Surrogate-model predictions

| compound | functional | remark | work of separation [J/m²] |
|---|---|---|---|
| tetragonal YSi2(001) on a kesterite Cu2ZnGeTe4(001) substrate | surrogate r2SCAN+rVV10 | this method failed a lab check: work of separation | 1.05 |
| cubic RbCl(100) on a scheelite CaWO4(101) substrate | surrogate r2SCAN+rVV10 | - | 0.54 |
| hexagonal Cd(10-10) on a hexagonal MoTe2(0001) substrate | surrogate r2SCAN+rVV10 | this method failed a lab check: work of separation | 0.48 |
| C49 ZrSi2(021) on an orthorhombic PtSi(101) substrate | surrogate r2SCAN+rVV10 | - | 2.8 |
| tetragonal Ba4Sb2O(001) on a monoclinic Zn3Mo2O9(001) substrate | surrogate r2SCAN+rVV10 | - | 1.3 |
| cubic LaPt2(110) on a cubic TiW(110) [bcc (110)] substrate | surrogate r2SCAN+rVV10 | - | 3.84 |
| I4/mcm Fe2B(101) on P2/c GdTaO4(010) | surrogate r2SCAN+rVV10 | this method failed a lab check: work of separation | 1.18 |
| tetragonal ZnGa2Te4(100) on a rhombohedral CuAlO2(01-12) substrate | surrogate r2SCAN+rVV10 | - | 0.31 |
| Im-3m W(100) on P63/mmc LiO(10-12) | surrogate r2SCAN+rVV10 | this method failed a lab check: work of separation | 7.17 |
| tetragonal Zr2Ni(110) on a cubic LaB6(111) substrate | surrogate r2SCAN+rVV10 | - | 2.99 |
| D03 LaMg3(111) on an α-Ti3SiC2(0001) substrate | surrogate r2SCAN+rVV10 | - | 3.18 |
| face-centered cubic Ag(100) on a cubic HfRu(111) substrate | surrogate r2SCAN+rVV10 | - | 2.76 |
| orthorhombic Co2Si(101) on a bcc Na(110) substrate | surrogate r2SCAN+rVV10 | - | 1.58 |
| Rh(001)/Ti-terminated Ti5Si3(0001) (Mn5Si3 structure) interface | surrogate r2SCAN+rVV10 | this method has passed no lab check, and failed one on pairs that react | 5.59 |
| hexagonal PdTe(10-10) on a cubic BaZrO3(100) substrate | surrogate r2SCAN+rVV10 | this method failed a lab check: work of separation | 0.53 |
| perovskite YScO3(100) on an orthorhombic CaTiO3(100) substrate | surrogate r2SCAN+rVV10 | - | 2.99 |